Surrogate-model predictions for real and hypothetical materials (not first-principles results):

SrSi7N10 (Pc), La on Sr's site by ML-DFT-HSE06 (remark: further charges may be stable) -> transition level above valence band (+1/0) 4.12 eV
hexagonal dilithium peroxide (P6₃/mmc, No. 194), fluorine substituting for oxygen (F(O)) by ML-r2SCAN with HSE06 band edges (remark: further charges may be stable) -> transition level above valence band (+1/0) 0.73 eV
rhombohedral Hf₃Al₂N₆ (R3m, No. 160), silicon substituting for aluminum (Si(Al)) by ML-DFT-HSE06 (remark: further charges may be stable) -> transition level above valence band (+1/0) 2.24 eV
ZrTiO4 (P2/c), Al on Zr's site by ML-DD-RSH-CAM (remark: further charges may be stable) -> transition level above valence band (+1/0) 1.33 eV